These calculated values have been blurred a little, so none is exact.

The approximate DFT-r2SCAN activation barrier for 3D migration (upper bound) for V_Ti-mediated Cr_Ti diffusion in hcp titanium (No. 194) is about 0.96 eV.
Our approximate DFT-HSE06 estimate of the 3D migration barrier for interstitial carbon (C_i) diffusion in orthorhombic disilicon dinitride oxide (No. 36, q = 0) (remark: At the highest saddle the closed shell isn't the lowest electronic state) is 3.27 eV.
The approximate DFT-HSE06 prediction for the metastable E_c − ε(0/-1) of a complex of sulfur-site nitrogen and sulfur-site nitrogen in molybdenite (molybdenum disulfide) (No. 194) is about 0.18 eV.
Using approximate LDA (Quantum ESPRESSO, on a learned potential's structure, mesh ang: 48), we find that the per-defect segregation energy for the H-decorated Σ3(111) GB in Rh (interstitial position 1) is 0.31 eV.
We report the approximate r2SCAN+rVV10 with HSE06 band edges CBO (top layer − the bottom layer) for a WTe2/PbI2 van der Waals heterostructure as 0.68 eV.
Evaluating the CBO (top layer − the bottom layer) for a HfS2/In2Se3-up van der Waals heterostructure with approximate r2SCAN+rVV10 with HSE06 band edges gives about 0.27 eV.
We consider the AlP0.1875As0.8125/Ga0.375In0.625P heterojunction (substrate: GaAs(001)), for which the approximate HSE06 with spin–orbit coupling CBO (second layer − the first layer) is about 0.18 eV.
What does approximate dielectric-dependent hybrid with spin–orbit coupling give for the CBO (second layer − the first layer) of the KNb0.5Ta0.5O3/SrTi0.75Hf0.25O3 heterojunction (substrate: SrHf0.25Ti0.75O3(001)) (remark: this method failed a lab check: barrier for electrons)? 0.7 eV.
For a complex of hafnium-site zirconium and oxygen-site carbon in m-hafnium oxide, the metastable ε(+3/+2) − E_v at the approximate DFT-HSE06 level of theory is 3.2 eV.
Property: interfacial segregation energy (Si bulk reference); system: a substitutional S impurity (Ge or Si site) at the Si0.5Ge0.5-on-Si(110) interface (areal density 1.19 × 10¹⁴ cm⁻²) (remark: the alloy is an ordered stand-in); approximate DFT-r2SCAN value: about -0.06 eV.
If you need the dopant energy in bulk Ge relative to bulk Si0.25Ge0.75 for substitutional B on Ge or Si sites at the Ge/Si0.25Ge0.75(001) interface (areal density 1.59 × 10¹⁴ cm⁻²) (remark: the alloy is an ordered stand-in), approximate DFT-r2SCAN gives about -0.1 eV.
When a complex of an oxygen-site vacancy and zirconium-site yttrium in zircon (ZrSiO4) is treated with approximate DFT-HSE06, the E_c − ε(+1/-1) is about 2.48 eV.
Note that the approximate r2SCAN+rVV10 with HSE06 band edges CBO (top layer − the bottom layer) for MoTe2 on ZrS3 is 1.01 eV.
Q: What is the approximate DFT-r2SCAN lowest energy found relative to the nearest-neighbour configuration for defects 4.5 Å apart in charge state +1 for a complex of gallium-site silicon and gallium-site indium in wurtzite gallium nitride (No. 186)? A: about 0.14 eV.
For a complex of zinc-site tin and zinc-site magnesium in wurtzite zinc oxide (No. 186), the E_bind ((Mg_Zn–Sn_Zn)^{••} formed from Mg_Zn^{×} + Sn_Zn^{••}, positive means attraction) at the approximate DFT-HSE06 level of theory is 0.0 eV.
If approximate DFT-HSE06 is used for Si migration by the vacancy mechanism in GeO2 (P42/mnm, rutile, on Ge's site, paired with a vacancy of Ge, charge -4), the resulting energy of the highest saddle point for an impurity jump is 1.93 eV.
